Q: What does ML-r²SCAN+rVV10 with HSE06 band edges give for monolayer Sb2Te3 on Td-MoTe2 (remark: this method failed a lab check)?
A: The electron barrier is 0.32 eV.

Q: What does ML-r²SCAN+rVV10 with HSE06 band edges give for ML ZrNCl in contact with CoSi$_{2}$(110) (remark: this method failed a lab check)?
A: The electron barrier is 0.34 eV.

Q: What does ML-r²SCAN+rVV10 with HSE06 band edges give for monolayer Bi2Se3 on Ga(0001) (remark: this method failed a lab check)?
A: The electron barrier is -0.82 eV.

Task: estimate the ML-r²SCAN+rVV10 with HSE06 band edges result for ML SnSe$_{2}$ in contact with V(110) (remark: this method failed a lab check).
Answer: electron barrier 0.58 eV

Task: estimate the ML-r²SCAN+rVV10 with HSE06 band edges result for monolayer α-In2Se3 (octahedral In down) on Al(100) (remark: this method failed a lab check).
Answer: electron barrier -0.01 eV

Task: estimate the ML-r²SCAN+rVV10 with HSE06 band edges result for ML SnO in contact with Cu(100) (remark: this method failed a lab check).
Answer: electron barrier 1.59 eV

Task: estimate the ML-r²SCAN+rVV10 with HSE06 band edges result for monolayer ZrNCl on Pt3Sn(111) (remark: this method failed a lab check).
Answer: electron barrier 0.40 eV

Q: What does ML-r²SCAN+rVV10 with HSE06 band edges give for ML SnSe in contact with CoSi$_{2}$(111) (remark: this method failed a lab check)?
A: The electron barrier is 1.02 eV.

Task: estimate the ML-r²SCAN+rVV10 with HSE06 band edges result for ML SnSe$_{2}$ in contact with TiTe$_{2}$ (remark: this method failed a lab check).
Answer: electron barrier 0.21 eV

Q: What does ML-r²SCAN+rVV10 with HSE06 band edges give for ML SnS$_{2}$ in contact with Mo(111) (remark: this method failed a lab check)?
A: The electron barrier is 0.77 eV.

Task: estimate the ML-r²SCAN+rVV10 with HSE06 band edges result for ML ZrSe$_{3}$ in contact with Nb$_{2}$CS$_{2}$ (remark: this method failed a lab check).
Answer: electron barrier 0.94 eV

Task: estimate the ML-r²SCAN+rVV10 with HSE06 band edges result for ML Sb$_{2}$Te$_{3}$ in contact with Pt$_{3}$Sn(111) (remark: this method failed a lab check).
Answer: electron barrier -0.02 eV

Q: What does ML-r²SCAN+rVV10 with HSE06 band edges give for ML ZrSe$_{3}$ in contact with 1T-TaS$_{2}$ (remark: this method failed a lab check)?
A: The electron barrier is 0.64 eV.

Q: What does ML-r²SCAN+rVV10 with HSE06 band edges give for ML α-In$_{2}$Se$_{3}$ (tetrahedral In down) in contact with Fe(110) (remark: this method failed a lab check)?
A: The electron barrier is 0.36 eV.

Q: What does ML-r²SCAN+rVV10 with HSE06 band edges give for ML SnSe in contact with Mg(0001) (remark: this method failed a lab check)?
A: The electron barrier is 0.47 eV.

Q: What does ML-r²SCAN+rVV10 with HSE06 band edges give for ML BiOI in contact with Zr(10$\bar{1}$0) (remark: this method failed a lab check)?
A: The electron barrier is -0.68 eV.